a-Se-Te (23 at.% Te, balance Se)
functional: ML-hybrid DFT (HSE06)
remark: a learned potential made the glass
estimated gap without tail states: 1.67 eV

amorphous Al56Si29Sc15 oxide
functional: ML-DFT (r2SCAN)
remark: a learned potential made the glass
estimated band gap E<sub>g</sub> including band-tail states: 4.31 eV

amorphous As36Sb18Se46
functional: ML-hybrid DFT (HSE06)
remark: a learned potential made the glass
estimated gap without tail states: 1.88 eV

a-Te-Ge-Se (34 at.% Ge and 6 at.% Se, balance Te)
functional: ML-r²SCAN+D3
remark: a learned potential made the glass
estimated gap without tail states: 0.93 eV

a-As-Se-S-Si (30 at.% Se, 16 at.% S and 11 at.% Si, balance As)
functional: ML-hybrid DFT (HSE06)
remark: a learned potential made the glass
estimated gap without tail states: 2.31 eV

a-Se-Si-As-Ge (25 at.% Si, 18 at.% As and 14 at.% Ge, balance Se)
functional: ML-hybrid DFT (HSE06)
remark: a learned potential made the glass
estimated gap without tail states: 2.12 eV

amorphous Cr55Si45 oxynitride with 11% N
functional: ML-DFT (r2SCAN)
remark: a learned potential made the glass
estimated band gap E<sub>g</sub> including band-tail states: 2.36 eV

amorphous Si61Y39 oxynitride with 20% N
functional: ML-DFT (r2SCAN)
remark: a learned potential made the glass
estimated band gap E<sub>g</sub> including band-tail states: 3.79 eV

a-Se-Sb-As (18 at.% Sb and 15 at.% As, balance Se)
functional: ML-hybrid DFT (HSE06)
remark: a learned potential made the glass
estimated gap without tail states: 1.75 eV

a-As-Se-Te (24 at.% Se and 22 at.% Te, balance As)
functional: ML-r²SCAN+D3
remark: a learned potential made the glass
estimated gap without tail states: 1.28 eV

amorphous silicon strontium oxide (Si<sub>0.61</sub>Sr<sub>0.39</sub>O<sub>1.61</sub>)
functional: ML-DFT (r2SCAN)
remark: a learned potential made the glass
estimated band gap E<sub>g</sub> including band-tail states: 4.30 eV

a-Te-S-Ge-Sb (27 at.% S, 16 at.% Ge and 15 at.% Sb, balance Te)
functional: ML-r²SCAN+D3
remark: a learned potential made the glass
estimated gap without tail states: 1.25 eV

a-Se-Te-As-Ga (23 at.% Te, 10 at.% As and 9 at.% Ga, balance Se)
functional: ML-hybrid DFT (HSE06)
remark: a learned potential made the glass
estimated gap without tail states: 1.67 eV

amorphous Ac63Si30Al7 oxide
functional: ML-hybrid DFT (HSE06)
remark: a learned potential made the glass
estimated band gap E<sub>g</sub> including band-tail states: 5.20 eV

amorphous aluminum silicon strontium oxide (Al<sub>0.54</sub>Si<sub>0.26</sub>Sr<sub>0.2</sub>O<sub>1.53</sub>)
functional: ML-hybrid DFT (HSE06)
remark: a learned potential made the glass
estimated band gap E<sub>g</sub> including band-tail states: 5.30 eV

amorphous tantalum lanthanum aluminum silicon oxide (Ta<sub>0.4</sub>La<sub>0.31</sub>Al<sub>0.24</sub>Si<sub>0.05</sub>O<sub>1.925</sub>)
functional: ML-DFT (r2SCAN)
remark: a learned potential made the glass
estimated band gap E<sub>g</sub> including band-tail states: 4.06 eV

amorphous silicon yttrium aluminum oxide (Si<sub>0.64</sub>Y<sub>0.32</sub>Al<sub>0.04</sub>O<sub>1.82</sub>)
functional: ML-DFT (r2SCAN)
remark: a learned potential made the glass
estimated band gap E<sub>g</sub> including band-tail states: 4.71 eV

a-S-Si-Sb (15 at.% Si and 8 at.% Sb, balance S)
functional: ML-r²SCAN+D3
remark: a learned potential made the glass
estimated gap without tail states: 2.20 eV

amorphous S56Ta35Y9 oxide
functional: ML-hybrid DFT (HSE06)
remark: a learned potential made the glass
estimated band gap E<sub>g</sub> including band-tail states: 4.73 eV

amorphous Ti-doped SiO<sub>2</sub> (21 cation % Ti)
functional: ML-DFT (r2SCAN)
remark: a learned potential made the glass
estimated band gap E<sub>g</sub> including band-tail states: 3.76 eV

amorphous silicon aluminum oxide (Si<sub>0.84</sub>Al<sub>0.16</sub>O<sub>1.92</sub>)
functional: ML-hybrid DFT (HSE06)
remark: a learned potential made the glass
estimated band gap E<sub>g</sub> including band-tail states: 6.16 eV

amorphous Ge19Si12Se57Te12
functional: ML-r²SCAN+D3
remark: a learned potential made the glass
estimated gap without tail states: 1.60 eV

amorphous Al44Y24Ta22As10 oxide
functional: ML-DFT (r2SCAN)
remark: a learned potential made the glass
estimated band gap E<sub>g</sub> including band-tail states: 3.98 eV

a-TiSiTaON (15.5 at.% Ti, 12.6 at.% Si, 7.9 at.% Ta, 40.3 at.% O and 23.7 at.% N)
functional: ML-hybrid DFT (HSE06)
remark: a learned potential made the glass
estimated band gap E<sub>g</sub> including band-tail states: 2.98 eV